Surrogate-model predictions for possibly hypothetical materials:

compound & symmetry & method & remark & highest zone-center phonon frequency [cm⁻¹] \\
\hline
Ba$_3$CrO$_9$W$_2$ & Cmcm, No. 63 & ML-r²SCAN+U & without LO-TO splitting & 796 \\
MnF2 & P41212 & ML-r²SCAN & without LO-TO splitting & 459 \\
bismuth orthoarsenate & I4$_1$/amd, No. 141 & ML-r²SCAN & without LO-TO splitting & 852 \\
zinc metasilicate & P2$_1$/c, No. 14 & ML-r²SCAN & without LO-TO splitting & 1077 \\
LaScSe$_3$ & Cmcm, No. 63 & ML-r²SCAN+rVV10 & without LO-TO splitting & 281 \\
As$_2$Ba$_2$Si & P2$_1$/c, No. 14 & ML-r²SCAN+rVV10 & without LO-TO splitting & 432 \\
ZrGe7 & Pmma & ML-r²SCAN & without LO-TO splitting & 284 \\
F$_{12}$MnO$_2$Rb$_2$W$_3$ & Imm2, No. 44 & ML-PBEsol+U & without LO-TO splitting & 867 \\
Al$_5$CuGaO$_{12}$Sc & P2, No. 3 & ML-r²SCANh & without LO-TO splitting & 776 \\
As$_4$O$_{16}$ScTl$_3$ & P$\bar{1}$, No. 2 & ML-r²SCAN & without LO-TO splitting & 906 \\
O$_6$Si$_2$SrZn & R3m, No. 160 & ML-r²SCAN & without LO-TO splitting & 1026 \\
B$_2$GeO$_5$ & Amm2, No. 38 & ML-r²SCANh & without LO-TO splitting & 1443 \\